Machine-learning estimates, not calculations

| Compound | Space group | System | Method | Migration barrier [eV] |
|---|---|---|---|---|
| GeO2 | P42/mnm | interstitial beryllium diffusion, rutile, q=+2 | ML-predicted DFT-HSE06 | 0.71 |